# Output of a DFT surrogate (not calculations)

Calculations on Mg3Hg2S5 (P-4m2, No. 115) with ML-GW (G₀W₀@r²SCAN) yield a predicted electronic band gap of 2.34 eV. With ML-HSE06, we obtain for TiS5 (Cmcm) a predicted electronic band gap of 0.00 eV. Calculations on LiRb4F5 (I4/m, No. 87) with ML-HSE06 yield a predicted electronic band gap of 7.71 eV. Calculations on K4BaV2In4Te2S10 (Pmn2_1, No. 31) with ML-HSE06 yield a predicted electronic band gap of 1.99 eV. With ML-HSE06, we obtain for Tl2H2Te (R-3m) a predicted electronic band gap of 0.56 eV. With ML-HSE06, we obtain for LaRh3Pd2 (P6/mmm, No. 191) a predicted electronic band gap of 0.00 eV. With ML-HSE06, we obtain for CoTaSe4 (Pmn21) a predicted electronic band gap of 0.00 eV. With ML-evGW0, we obtain for Y2IrO6 (I4mm) a predicted electronic band gap of 1.54 eV. With ML-GW (G₀W₀@r²SCAN), we obtain for Rb3LaSiS6 (P6_3/m, No. 176) a predicted electronic band gap of 4.03 eV. With ML-HSE06, we obtain for TmAsO3 (R3c, No. 161) (remark: 4f levels left out) a predicted electronic band gap of 5.17 eV. With ML-HSE06, we obtain for LiSrYTe3 (C2/m, No. 12) a predicted electronic band gap of 1.53 eV. Calculations on Tl3Mn2O8 (R-3m, No. 166) with ML-HSE06 yield a predicted electronic band gap of 0.00 eV.